| Formula | Theory | Remark | Electron barrier [eV] |
|---|---|---|---|
| B2 HoRh(110)/trigonal GaPO4(10-12) interface | ML-r2SCAN+rVV10 with HSE06 band edges | this method failed a lab check; 4f levels left out | 1.67 |
| marcasite-type CuSe2(001)/orthorhombic YF3(010) interface | ML-r2SCAN+rVV10 with HSE06 band edges | this method failed a lab check | 4.69 |
| fcc Al(111)/orthorhombic Ca2SiO4(100) interface | ML-r2SCAN+rVV10 with HSE06 band edges | this method failed a lab check | 1.85 |
| cubic TiN(100)/cubic InAs(100) interface | ML-r2SCAN+rVV10 with HSE06 band edges | this method failed a lab check | -0.43 |